# Values estimated by a neural network for possibly hypothetical materials

| crystal | space group | method | result |
|---|---|---|---|
| Cs2HfI4Cl2 | I4/mmm | ML-r²SCAN+rVV10 | formation energy -1.77 eV per atom |
| Ca₂CoNi₄Ge₃ | P4̄m2, no. 115 | ML-HSE06 | predicted E_g 0.00 eV |